None of the values below was calculated or measured; each is a machine-learned estimate of what the named method would yield. Some random noise has been added.

We report the ML-estimated HSE06 neutral complex binding energy for an interstitial Ti atom with C on a host lattice site as its nearest neighbour in Si as about 0.3 eV.
Going by ML-estimated HSE06, the binding energy for the 1NN complex of interstitial Pd with the Ge-on-Zn substitution in ZnS (remark: all defects neutral) should be 1.96 eV.
The ML-estimated r2SCAN functional places the relaxed separation work (lower of the values for leaving the impurity on the film or on the substrate) for Cu(111) on Si-ended X1 oxyorthosilicate-type La2SiO5(010) with an amount of C equivalent to 1/4 ML where the two meet (remark: not checked against measurements) at about 0.7 J/m².
In ML-estimated HSE06, the defect binding energy (pair and separate parts all uncharged, positive means bound) associated with the Mg_Si substitutional defect as a nearest neighbour of Pd on the Si sublattice in SiGe, ordered as zinc blende (the real alloy is random) is about 0.61 eV.
Applied to Na(110) deposited over Cl at a coverage of 1.33 ML on Ru-ended caesium chloride-type RuSi(111) (remark: not checked against measurements), ML-estimated r2SCAN gives the impurity-modified work of separation as about 0.64 J/m².
For the pair binding strength (energy by which the neutral pair lies below its separate neutral constituents) for Pd at a site normally held by In in the first coordination shell of one Mn atom in an interstitial position in InP (F-43m), the ML-estimated HSE06 value is 2.03 eV.
At the ML-estimated r2SCAN level, the segregation energy for an interface between NbPtSi (relaxed from COD 1522281) and Si(001) containing an interstitial Cr atom (remark: an idealized interface) is -1.7 eV.
The ML-estimated r2SCAN+rVV10 data give the film-substrate work of separation (including relaxation, with the impurity remaining on the surface where it is more stable) for Pt(111) bonded to Al2SiO5(101) (andalusite structure) with F at 13.3 atoms per nm² in between (remark: this method failed a lab check: a work of adhesion's change between two substrates) as about 0.96 J/m².
This section concerns Nb(110)/TiN(001) (rock salt structure) with N at a dose of 1.3e15 cm^-2 between film and substrate (remark: not checked against measurements), whose relaxed separation work (lower of the values for leaving the impurity on the film or on the substrate) in ML-estimated r2SCAN is 0.6 J/m2.
Estimated pairwise binding energy for GaSb containing an extra vanadium atom between lattice sites and Cu on the Ga sublattice as nearest neighbours (remark: all defects neutral) (ML-estimated HSE06): 1.5 eV.
Applied to the Sb-on-Si substitution at the plane of contact between ZrRh3 (relaxed from COD 1539035) and Si(001) (remark: an idealized interface), ML-estimated r2SCAN gives the dopant segregation energy as about -0.39 eV.
With exchange and correlation described by ML-estimated HSE06, the binding energy (separated minus paired, all defects neutral) for Si2N2O (Cmc21) containing the Si vacancy and substitutional Ca on the N site as nearest neighbours is 7.8 eV.
Here the defect-defect binding energy for one O atom in an interstitial position and vanadium at an interstitial site in adjacent positions in the orthorhombic Si2N2O lattice (remark: all defects neutral) is given by ML-estimated HSE06 as 5.2 eV.
We report the ML-estimated r2SCAN relaxed interfacial work of separation for the In(101)/C-ended WC(0001) (tungsten carbide structure) junction incorporating C at an areal density of 4.6 nm^-2 (remark: not checked against measurements) as 1.49 J/m2.
